Approximate values from a learned model

| Compound | Space group | System | Functional | Remark | Ionization potential (IP) [eV] |
|---|---|---|---|---|---|
| Ba$_{6}$HfO$_{8}$ (111) surface | Fm$\bar{3}$m | from the bulk band edges | ML-r2SCAN | - | 2.10 |
| Pb5Mo2O10 | F222 | (011) surface, from the bulk band edges | ML-r2SCAN+U | - | 4.91 |
| Na2Mg2FeH6 | Pnma | (100) surface, from the bulk band edges | ML-r2SCAN | - | 3.32 |
| MgClF | P4/nmm | (103) surface, from the bulk band edges | ML-r2SCAN | - | 8.37 |
| CaPdF$_{6}$ (01$\bar{1}$2) surface | R$\bar{3}$ | from the bulk band edges | ML-r2SCAN | - | 9.31 |
| ZrMn(TeO$_{4}$)$_{2}$ (10$\bar{1}$2) surface | P$\bar{3}$m1 | from the bulk band edges | ML-HSE06 | - | 7.22 |
| Rb$_{3}$BiO$_{3}$ (100) surface | P2$_{1}$3 | from the bulk band edges | ML-r2SCAN+rVV10 | - | 3.53 |
| FrLi$_{2}$Bi (101) surface | Pmmn | from the bulk band edges | ML-r2SCAN | - | 2.65 |
| C14H10O4S2 | R3m | (10-14) surface, from the bulk band edges | ML-HSE06 | - | 6.15 |
| Y$_{4}$N$_{2}$Se$_{2}$S (20$\bar{1}$) surface | C2/m | from the bulk band edges | ML-r2SCAN | - | 5.19 |
| Rh$_{2}$Ge$_{2}$O$_{7}$ (100) surface | Pnma | from the bulk band edges | ML-r2SCAN | - | 6.40 |
| MgMn2P2 | P-3m1 | (11-20) surface, from the bulk band edges | ML-HSE06 | - | 4.88 |
| B$_{3}$AlSb$_{4}$ (100) surface | P$\bar{4}$3m | from the bulk band edges | ML-HSE06 | - | 4.71 |
| CaHf(PO$_{4}$)$_{2}$ (010) surface | Pnma | from the bulk band edges | ML-HSE06 | - | 8.22 |
| La$_{3}$Al$_{5}$TaO$_{14}$ (001) surface | C2 | from the bulk band edges | ML-HSE06 | - | 3.47 |
| NiGa$_{2}$Se$_{4}$ (31$\bar{1}$) surface | C2 | from the bulk band edges | ML-r2SCAN+rVV10 | - | 5.67 |
| Zr$_{9}$SnO$_{20}$ (131) surface | C2/m | from the bulk band edges | ML-r2SCAN | - | 7.07 |
| Rb$_{2}$Ag(SOFe)$_{3}$ (10$\bar{1}$) surface | P2$_{1}$/c | from the bulk band edges | ML-HSE06 | - | 5.39 |
| Nb$_{2}$SiO$_{5}$ (111) surface | C2/c | from the bulk band edges | ML-r2SCAN | - | 4.31 |
| Tb$_{2}$SnO$_{5}$ (100) surface | I222 | from the bulk band edges | ML-r2SCAN | 4f levels left out | 5.69 |
| SrAs$_{4}$O$_{9}$ (101) surface | P2/c | from the bulk band edges | ML-r2SCAN+U | - | 6.92 |
| V$_{2}$P$_{4}$Te$_{13}$ (001) surface | P$\bar{1}$ | from the bulk band edges | ML-r2SCAN+rVV10 | - | 5.02 |
| CrTaF$_{6}$ (211) surface | I4/mmm | from the bulk band edges | ML-HSE06 | - | 5.10 |
| Al4HfSe8 | C2/m | (001) surface, from the bulk band edges | ML-HSE06 | - | 6.34 |